Cu on Be's site in Li4Ca2BeSi2N6 (space group C2/m) was studied in ML-DD-RSH-CAM (remark: further charges may be stable), where its (0/1-) thermodynamic transition level above the valence band edge equals 3.10 eV.

Within ML-r²SCAN+rVV10 with HSE06 band edges, a substitutional silicon impurity at the arsenic site (SiAs) in SrBa2As4 (space group Fdd2) (remark: further charges may be stable) is found to have a (0/1-) thermodynamic transition level above the valence band edge of 0.75 eV.

Within ML-HSE06 hybrid DFT, a substitutional carbon impurity at the oxygen site (CO) in Al9Sr14Ba10O28F19 (space group P-1) (remark: further charges may be stable) is found to have a (0/1-) thermodynamic transition level above the valence band edge of 3.21 eV.

Li vacancy in Li2Cr2TiS6 (space group C2/m) was studied in ML-r²SCAN+rVV10 with HSE06 band edges (remark: further charges may be stable), where its (0/1-) thermodynamic transition level above the valence band edge equals 0.12 eV.

A substitutional nitrogen impurity at the tellurium site (NTe) in indium(II) telluride (InTe) (space group R3m) was studied in ML-DD-RSH-CAM (remark: further charges may be stable), where its (0/1-) thermodynamic transition level above the valence band edge equals 0.07 eV.

Within ML-HSE06 hybrid DFT, a substitutional fluorine impurity at the oxygen site (FO) in Tm4GeO8 (space group C2/m) (remark: further charges may be stable; 4f levels left out) is found to have a (0/1-) thermodynamic transition level above the valence band edge of 4.66 eV.

A substitutional gallium impurity at the nitrogen site (GaN) in yttrium(III) nitride (YN) (space group Fm-3m) was studied in ML-DD-RSH-CAM (remark: further charges may be stable), where its (0/1-) thermodynamic transition level above the valence band edge equals 1.17 eV.

S on N's site in Si2(CN2)N2 (space group Aea2) was studied in ML-DD-RSH-CAM (remark: further charges may be stable), where its (0/1-) thermodynamic transition level above the valence band edge equals 4.86 eV.

Within ML-HSE06 hybrid DFT, Al vacancy in NaMg2AlS4 (space group Pmn21) (remark: further charges may be stable) is found to have a (0/1-) thermodynamic transition level above the valence band edge of 1.99 eV.

Within ML-HSE06 hybrid DFT, a substitutional niobium impurity at the silicon site (NbSi) in Ag10Si4O13 (space group P-1) (remark: further charges may be stable) is found to have a (0/1-) thermodynamic transition level above the valence band edge of 1.77 eV.

A substitutional niobium impurity at the molybdenum site (NbMo) in MoCu2O4 (space group Fddd) was studied in ML-DD-RSH-CAM (remark: further charges may be stable), where its (0/1-) thermodynamic transition level above the valence band edge equals 1.79 eV.

A sulfur vacancy (VS) in TaNa3Se2S2 (space group Fmm2) was studied in ML-r²SCAN+rVV10 with HSE06 band edges (remark: further charges may be stable), where its (0/1-) thermodynamic transition level above the valence band edge equals 2.99 eV.

Within ML-r²SCAN with HSE06 band edges, a substitutional fluorine impurity at the oxygen site (FO) in baryte (barium sulphate) (remark: further charges may be stable) is found to have a (0/1-) thermodynamic transition level above the valence band edge of 3.50 eV.

Within ML-HSE06 hybrid DFT, a substitutional hydrogen impurity at the sulfur site (HS) in edenharterite PbTlAs3S6 (remark: further charges may be stable) is found to have a (0/1-) thermodynamic transition level above the valence band edge of 1.41 eV.

Within ML-r²SCAN with HSE06 band edges, Mg on La's site in SrLa2Al2O7 (space group I4/mmm) (remark: further charges may be stable) is found to have a (0/1-) thermodynamic transition level above the valence band edge of 0.79 eV.

A substitutional lithium impurity at the zinc site (LiZn) in RbZn2HP2O8 (space group P-1) was studied in ML-r²SCAN with HSE06 band edges (remark: further charges may be stable), where its (0/1-) thermodynamic transition level above the valence band edge equals 2.01 eV.

Within ML-HSE06 hybrid DFT, a substitutional nitrogen impurity at the oxygen site (NO) in Sb32O47Te (space group P1) (remark: further charges may be stable) is found to have a (0/1-) thermodynamic transition level above the valence band edge of 0.54 eV.

Within ML-HSE06 hybrid DFT, Se vacancy in Hf4Se9 (space group Pca21) (remark: further charges may be stable) is found to have a (0/1-) thermodynamic transition level above the valence band edge of 1.06 eV.

Within ML-HSE06 hybrid DFT, N vacancy in Mg2MnN2 (space group P3m1) (remark: further charges may be stable) is found to have a (0/1-) thermodynamic transition level above the valence band edge of 1.69 eV.

A substitutional arsenic impurity at the sulfur site (AsS) in Sn3Sc6Ge2S14 (space group Cmcm) was studied in ML-HSE06 hybrid DFT (remark: further charges may be stable), where its (0/1-) thermodynamic transition level above the valence band edge equals 0.14 eV.

A cerium vacancy (VCe) in Ag2CeS3 (space group Cmmm) was studied in ML-r²SCAN+rVV10 with HSE06 band edges (remark: further charges may be stable), where its (0/1-) thermodynamic transition level above the valence band edge equals 0.24 eV.

Within ML-r²SCAN+rVV10 with HSE06 band edges, a substitutional nitrogen impurity at the selenium site (NSe) in ordered MoSe0.5S1.5 (space group P3m1) (remark: further charges may be stable) is found to have a (0/1-) thermodynamic transition level above the valence band edge of 0.25 eV.

Within ML-r²SCAN with HSE06 band edges, a substitutional magnesium impurity at the tellurium site (MgTe) in tellurium(IV) oxide (TeO2) (space group P212121) (remark: further charges may be stable) is found to have a (0/1-) thermodynamic transition level above the valence band edge of 1.01 eV.

Within ML-HSE06 hybrid DFT, a substitutional vanadium impurity at the tungsten site in WO8P2 (space group C2/m) (remark: further charges may be stable) is found to have a (0/1-) thermodynamic transition level above the valence band edge of 1.41 eV.

Within ML-r²SCAN+rVV10 with HSE06 band edges, a substitutional nitrogen impurity at the selenium site (NSe) in SnCsSe3 (space group P-1) (remark: further charges may be stable) is found to have a (0/1-) thermodynamic transition level above the valence band edge of 1.49 eV.

A phosphorus vacancy (VP) in Na8GeP4 (space group Cm) was studied in ML-HSE06 hybrid DFT (remark: further charges may be stable), where its (0/1-) thermodynamic transition level above the valence band edge equals 1.28 eV.

Within ML-HSE06 hybrid DFT, a nitrogen vacancy (VN) in S8H4F3N (space group P21/c) (remark: further charges may be stable) is found to have a (0/1-) thermodynamic transition level above the valence band edge of 2.50 eV.

A substitutional selenium impurity at the sulfur site (SeS) in CuKS (space group Pnma) was studied in ML-HSE06 hybrid DFT (remark: further charges may be stable), where its (0/1-) thermodynamic transition level above the valence band edge equals 3.21 eV.

A substitutional nitrogen impurity at the oxygen site (NO) in AlSr2BaO4F (space group I4/mcm) was studied in ML-r²SCAN with HSE06 band edges (remark: further charges may be stable), where its (0/1-) thermodynamic transition level above the valence band edge equals 2.68 eV.

Within ML-r²SCAN+rVV10 with HSE06 band edges, a substitutional carbon impurity at the phosphorus site (CP) in AgP15 (space group P-1) (remark: further charges may be stable) is found to have a (0/1-) thermodynamic transition level above the valence band edge of 0.60 eV.

Se on Te's site in Sn3Te2Pb3Se3S (space group R3m) was studied in ML-r²SCAN+rVV10 with HSE06 band edges (remark: further charges may be stable), where its (0/1-) thermodynamic transition level above the valence band edge equals 0.64 eV.

Within ML-HSE06 hybrid DFT, Te on Mg's site in Rb4Ca3Mg3Te8 (space group P63/m) (remark: further charges may be stable) is found to have a (0/1-) thermodynamic transition level above the valence band edge of 1.64 eV.